| formula | functional | remark | predicted Tauc band gap [eV] |
|---|---|---|---|
| amorphous Y0.48Si0.34La0.18O1.67 | ML-r²SCAN with HSE06's shift | a learned potential made the glass; this method failed a lab check | 6.0 |
| amorphous Zn62As31Bi7 oxide | ML-r²SCAN with HSE06's shift | a learned potential made the glass; this method failed a lab check | 3.4 |
| amorphous La0.46Ti0.42Ge0.07Ta0.05O1.795 | ML-r²SCAN with HSE06's shift | a learned potential made the glass; this method failed a lab check | 4.6 |
| amorphous Ni72La14Al9Ge5 oxide | ML-r²SCAN with HSE06's shift | a learned potential made the glass; this method failed a lab check | 4.2 |